Properties predicted by machine learning for real and hypothetical materials (not simulated directly).

Br$_3$In in C2/m, monoclinic, 300 K by ML-r²SCAN+rVV10 -> isotopically pure lattice thermal conductivity 1.43 W/(m K)